formula & space group & system & method & ionization potential (IP) [eV] \\
\hline
MgScInS4 & P4122 & (110) surface & ML-r²SCAN+rVV10 & 6.21 \\
Ca$_2$ZnSbAs & P2$_1$/m, #11 & (1 0 $\bar{1}$) slab & ML-r²SCAN+rVV10 & 3.88 \\
C$_{22}$H$_{24}$O$_4$S$_2$ & P$\bar{1}$, #2 & (0 0 1) slab & ML-r2SCAN & 5.15 \\
SrAc$_2$H$_4$S$_2$ & I4/mmm, #139 & (0 0 1) slab & ML-r²SCAN+rVV10 & 5.33 \\
Mg3WN4 & P-1 & (010) surface & ML-r2SCAN & 4.67 \\
ZnAl$_3$As$_3$S & Pmn2$_1$, #31 & (0 1 0) slab & ML-r2SCAN & 5.42 \\
Lu$_4$Hf$_3$O$_{12}$ & P$\bar{1}$, #2 & ($\bar{1}$ 1 3) slab & ML-r²SCAN+rVV10 & 6.33 \\
Cs$_2$MgCl$_4$ & Pnma, #62 & (1 0 1) slab & ML-r²SCAN+rVV10 & 6.55 \\